These calculated values have been blurred a little, so none is exact.

Estimated E$_{seg}$ relative to the bulk for the Si/amorphous Ti$_{0.33}$Si$_{0.67}$ interface (sample 2) with As in place of Si at site 4 of layer 2 (neighboring atoms: 1 Ti and 4 Si) (approximate HSE06 with spin–orbit coupling): -0.79 eV.
The segregation energy E$_{seg}$ from the Al$_{0.25}$Ga$_{0.75}$N interior obtained with approximate HSE06 for S in place of N at the interface of Al0.25Ga0.75N on GaN(0001) (2.85×10¹⁴ per cm²) is about -0.17 eV.
For tellurium occupying the nitrogen site at the boundary between the AlN layer and the underlying GaN(0001) (2D concentration of 2.85×10¹⁴ atoms per cm²), we find the approximate r²SCAN partitioning energy (bulk AlN minus bulk GaN) to be 1.41 eV.
We report the approximate HSE06 association energy (Nb$_\text{Zr}^{-1}$ + Vac$_\text{O}^{-1}$ + e⁻ -> (Nb$_\text{Zr}$–Vac$_\text{O}$)$^{-3}$, > 0 is attractive) for the vacancy-Nb pair (Vac$_\text{O}$–Nb$_\text{Zr}$) in m-zirconium oxide as about 0.05 eV.
In the case of the N-C pair (N$_\text{O}$–C$_\text{Si}$) in α-quartz silicon dioxide, the association energy (C$_\text{Si}^{0}$ + N$_\text{O}^{0}$ -> (C$_\text{Si}$–N$_\text{O}$)$^{0}$, > 0 is attractive) from approximate PBE0 is 0.67 eV.
Approximate HSE06 dopant energy difference (Si$_{0.75}$Ge$_{0.25}$ interior minus Si interior) for Sn incorporated on Ge or Si sites at the boundary between the Si$_{0.75}$Ge$_{0.25}$ layer and the underlying Si(110) (2D concentration of 1.19×10¹⁴ atoms per cm²) (remark: the alloy is an ordered stand-in): about 0.03 eV.
In the case of S on O's site next to Ta on Hf's site in monoclinic HfO2 (P21/c) (remark: some electrons of S_O–Ta_Hf(-2) may be the host's own; a level of S_O–Ta_Hf may be missing), the (-1/-2) double acceptor level above the valence band from approximate PBE0 is 5.78 eV.
The approximate r²SCAN with hybrid band edges functional places the conduction-band offset ΔE$_c$ (Zr$_{0.6}$Si$_{0.4}$O$_{1.71}$N$_{0.19}$ relative to 4H-SiC) for amorphous Zr0.6Si0.4O1.71N0.19 on 4H-SiC (remark: a learned potential made the glass; this method failed a lab check: barrier for electrons) at 0.8 eV.
Here the Φ$_{Bn}$ for a ZrC/diamond (111) Schottky contact (remark: this method failed its lab check) is given by approximate r²SCAN with HSE06 band edges as about 4.43 eV.
Within the approximate r²SCAN approximation, the energy barrier for three-dimensional migration for diffusion of interstitial Fe in diamond-cubic germanium (q = 0, unpaired electrons: 2) (remark: The search reached its limit of time before it had tried every likely hop, so a lower path is likelier than usual; By the program's test, r2SCAN's top is a crossing of two electronic states, and not a smooth saddle) takes the value 0.11 eV.
